Estimates from a network trained on simulations (not first-principles results):

Ru$_5$Ta$_6$Ba [Cmmm] by ML-DFT (r2SCAN) -> volume 18.4 Å³ per atom
Nb11Mo5 [Pm] by ML-DFT (r2SCAN) -> volume 17.1 Å³ per atom